Similarly, the ML-estimated elastic constant C33 of Rb3N (P6/mmm) is 27 gigapascals.